A fitted model's guesses.

formula & space group & case & theory & remark & result \\
\hline
CuGe & Immm, no. 71 & - & ML-r²SCAN & - & resistivity ρ at 300 K 9.1 micro-ohm cm \\
SrThI6 & Pmma & - & ML-r2SCAN and r2SCAN+rVV10 & - & optical dielectric constant 4.92 \\
Sr in Cu at 400 K & - & - & ML-r²SCAN & - & ΔG$_{seg}$ (bulk → GB) -2.00 eV \\
amorphous Ti84Lu16 oxide & - & - & ML-r²SCAN & a learned potential made the glass & dielectric constant κ (static) 27.9 \\
CsAsSe$_2$ & Pbca, no. 61 & As-site Ge ($\mathrm{Ge_{As}}$) & ML-HSE06 & further charges may be stable & charge-state transition level (0/-1) referenced to the VBM 0.79 eV \\
(1 1 0) quaternary Heusler TaFeCoAl surface & - & - & ML-r²SCAN & - & electron work function 4.67 eV \\
crystalline OsTaV$_2$ gate on a-ZrO$_2$ & - & - & ML-r²SCAN & a learned potential made the glass & W$_{sep}$ (unrelaxed) 3.71 J m⁻² \\
C14DyK11N2O11 & P-1 & - & ML-r2SCAN+rVV10 & - & effective mass of holes 20.8 m₀ \\
TlPbIn$_9$Hf$_3$(BO$_3$)$_{14}$ & R3, no. 146 & migration of the Pb interstitial, ion charge: 1, path: the easiest & ML-r2SCAN on a learned potential's paths & - & migration barrier 0.79 eV \\
(1 1 1) Y$_3$NiSn$_2$ surface & C2/c, no. 15 & - & an ML model of the study of adsorption in HSE06 (starting from r2SCAN+rVV10's structures) & - & E$_{ads}$(H) from HSE06 -1.14 eV \\
magnesium selenide (MgSe) & Fm-3m, no. 225 & Mg-site La ($\mathrm{La_{Mg}}$) & ML-r2SCAN with HSE06 band edges & further charges may be stable & charge-state transition level (0/-1) referenced to the VBM 2.99 eV \\
NaUO$_2$ & P-1, no. 2 & - & ML-HSE06 & - & estimated energy gap 0.72 eV \\
crystalline NbPt gate on a-Al$_2$O$_3$, with 7 O/nm² at the interface & - & - & ML-r²SCAN & a learned potential made the glass; this method failed a lab check & gate electrode EWF 5.05 eV \\
In0.4375Ga0.5625As/Al0.25Ga0.75As0.125Sb0.875 on GaAs(001) & - & - & ML-HSE06 with spin–orbit coupling & this method failed a lab check & ΔE$_c$ (Al$_{0.25}$Ga$_{0.75}$As$_{0.125}$Sb$_{0.875}$ relative to In$_{0.4375}$Ga$_{0.5625}$As) 0.53 eV \\
CoIr5 & P-62m & - & ML-r²SCAN & - & plasma frequency ω$_p$ 4.73 eV \\
amorphous Al$_{26.5}$Sr$_{9.1}$Ba$_{7.8}$O$_{56.6}$ & - & - & ML-r2SCAN with HSE06's shift & a learned potential made the glass; this method failed a lab check & estimated Tauc band gap 5.21 eV \\
ZrSiO4 & I41/amd & P on Si's site & ML-PBE0 & further charges may be stable & charge-state transition level (+1/0) referenced to the VBM 6.02 eV \\
CaScPdF$_9$ & R-3, no. 148 & - & ML-r2SCAN and HSE06 & - & ε(0) 5.39 \\
(0001) Mn$_{16}$Cd$_8$C$_{11}$ surface & R-3m, no. 166 & - & ML-RPBE & - & DFT (RPBE) adsorption energy for H* 0.23 eV \\
(1 0 1) LaAg$_2$Sn$_2$ surface & I4/mmm, no. 139 & - & ML-r²SCAN & - & electron work function 3.12 eV \\
BL SiH & - & - & ML-r2SCAN+rVV10 & this method failed a lab check & work of adhesion (W$_{ad}$) 0.155 J m⁻² \\
crystalline Nb$_3$Tl gate on a-Al$_2$O$_3$ & - & - & ML-r²SCAN & a learned potential made the glass & W$_{sep}$ (unrelaxed) 2.08 J m⁻² \\
Sr3CuRhO6 & C2/c & (010) surface, from the bulk band edges & ML-r²SCAN & - & VBM depth below vacuum 2.69 eV \\
LiAlO2 & I-42d & - & ML-HSE06 with spin-orbit coupling & - & estimated energy gap 6.95 eV \\
BaZr$_x$Sn$_{1-x}$O$_3$ (x = 0.5)/CaZr$_x$Ti$_{1-x}$O$_3$ (x = 0.75) heterojunction on a (001) PbSnO$_3$ substrate & - & - & an ML model of a dielectric-dependent hybrid with spin–orbit coupling & this method failed a lab check & ΔE$_c$ (CaZr$_{0.75}$Ti$_{0.25}$O$_3$ relative to BaZr$_{0.5}$Sn$_{0.5}$O$_3$) -1.63 eV \\
InSnF4 & P-1 & interstitial F & ML-DD-RSH-CAM & further charges may be stable & charge-state transition level (0/-1) referenced to the VBM 1.39 eV \\
CuS2 on Ga2AsSb(001) & - & - & ML-r²SCAN & - & energy per unit interface area -0.23 J m⁻² \\
amorphous Ga21Ge25Te54 & - & - & an ML model of a learned potential & - & mass density (ρ) 5.22 g cm⁻³ \\
(0 0 1) Sc$_4$Nb$_2$In$_3$C$_3$ surface & C2/c, no. 15 & - & ML-PBEsol & - & electron work function 3.90 eV \\
Re$_6$H$_{12}$CoN$_8$O$_8$ & P-1, no. 2 & - & ML-HSE06 & - & estimated energy gap 2.09 eV \\
Fd-3m CoAl2O4(100) on Pm-3m TbHg(110) & - & - & ML-r2SCAN+rVV10 & this method failed a lab check & ideal work of separation (W$_{sep}$) 2.93 J m⁻² \\
CoFeO3 & Pnma & - & ML-r2SCAN+U & - & K$_0$ 220 GPa \\